Values estimated by a neural network for materials that may not exist

ML-DFT (r2SCAN) run on TiGa2 (I4_1/amd) finished: bulk resistivity at room temperature = 21.3 μΩ cm